Estimates for ideal, clean interfaces

* fluorite CaF2 (110) on an orthorhombic CaZrO3 (100) substrate: ML-estimated r2SCAN+rVV10 work of separation 1.4 J/m^2